# Approximate values from a learned model for known or invented materials

ML-r2SCAN+rVV10 run on rhombohedral B2 Ba1 I3 O7 Sc2 Zr1 in R-3c finished: hole eff. mass = 5.0 m₀
ML-r2SCAN run on tetragonal ordered AgIn0.5Ga0.5S2 in I-4 (remark: without LO-TO splitting) finished: highest-frequency Γ mode without LO–TO splitting = 349 cm^-1
ML-r2SCAN+rVV10 run on Rh(111)/V2C(111) (ζ-Fe2N type) stack (remark: this method failed a lab check) finished: reversible work per unit area to separate the interface into two free surfaces = 4.56 J m⁻²
ML-r2SCAN+U run on orthorhombic Al1 Mg2 Mn1 O5 in Ima2, neutral missing Mg atom, Mg-rich finished: E_form = 6.03 eV
ML-r2SCAN+rVV10 with HSE06 band edges run on monolayer GeS on NiTe2 (remark: this method failed a lab check) finished: electron barrier height = 1.35 eV
ML-r2SCAN+rVV10 run on hexagonal Dy1 Rb1 Te2 (10-10) in P63/mmc (remark: 4f levels left out) finished: valence band maximum below the vacuum level = 4.34 eV
ML-r2SCANh run on monoclinic Ba2 Cd1 Ge3 O24 P6 in Cm finished: E_f = -2.43 eV per atom
ML-r2SCAN run on monoclinic Al1 K1 O4 Si1 in Pc finished: εs = 6.09